Estimates, from a fitted model

ML-estimated Debye temperature [K]:
SrV2As2: 283
LaHo6Te2: 188
LaCuP: 340
Eu0.8Sr0.2Pb3: 135
P0.6Sb0.4: 261
tetragonal CaSnAs (P4/nmm): 240
tetragonal Zr2Ni0.96Fe0.04 (I4/mcm): 224
LuSi3Pt: 336
NbGeS2: 318
LuV2Mg0.2Al19.8: 453
BaRu2P2: 322
Pt0.01Fe0.99: 457
tetragonal CuGa12Dy2 (P4/nbm): 298
Gd(CoAs)2: 314
MgSnP2: 346
Ba11Fe4P10: 227
Ge0.96Pb0.04: 327
KHfBiO4: 311
LiS2: 381
NaMn2Si5Sn2Pt3: 316
Ge2Os: 383
HoFeC2: 457
Fe0.1Pt0.9: 254
RbZnBSb2: 185
Tb3NdTi12Si3C12: 610
Ga4TeRu: 277
Sr2Mg: 190
Tm2SeO6: 398
CrCoAsO: 337
Fe0.87W0.13: 432
Pb1.92Bi0.08Pd: 155
Ti3Mo3C0.8N0.2: 466